Machine-learning estimates, not calculations

Formula; Space group; System; Functional; Remark; Result
m-HfO2; -; silver-on-hafnium substitution paired with a barium-on-hafnium substitution; ML-predicted HSE06; -; association energy for neutral defects (energy released on pairing) 1.52 eV
α-Al2O3; R-3c, no. 167; sulfur-on-oxygen substitution paired with a tin-on-aluminum substitution; surrogate HSE06; -; association energy for S_O^2+ + Sn_Al^+ -> (S_O-Sn_Al)^3+ (energy released on pairing) -0.57 eV
4H-SiC; -; boron-on-carbon substitution paired with an indium-on-carbon substitution; surrogate HSE06; -; association energy for B_C^- + In_C^0 -> (B_C-In_C)^- (energy released on pairing) 0.54 eV
monoclinic ZrO2; P21/c; Ag on Zr's site next to Ge on Zr's site; surrogate HSE06; shallow levels aren't counted; (2−/3−) triple acceptor level above the valence band 2.02 eV
beta-Ga2O3; C2/m, no. 12; phosphorus-on-oxygen substitution paired with a missing oxygen atom; ML-predicted HSE06; shallow levels aren't counted; (5+/3+) transition level above the valence band 1.21 eV